ML estimates for real and hypothetical materials (not calculations)

Calculations on Cr migration by the vacancy mechanism in CrScO3 [R-3c] (charge: 3, path: the easiest) with ML-r2SCAN+U on a learned potential's paths yield an E_mig of 3.33 eV. Calculations on CuY₂S₄ [P2₁/m] with ML-r2SCAN yield a Drude plasma frequency of 3.32 eV. With ML-r2SCAN, we obtain for the a-SiO₂/a-HfO₂ heterostructure with a ternary oxide interlayer of 50 cation% Gd and 50 cation% V (remark: a learned potential made the glass; this method failed a lab check; the HfO2 is largely crystalline) a threshold voltage shift ΔV_th of -0.259 V. Calculations on the InP/Al₀.₆₂₅Ga₀.₃₇₅As₀.₃₇₅Sb₀.₆₂₅ heterojunction on InP(110) with ML-HSE06 with spin–orbit coupling (remark: this method failed a lab check) yield a conduction band step from InP to Al₀.₆₂₅Ga₀.₃₇₅As₀.₃₇₅Sb₀.₆₂₅ of 0.64 eV.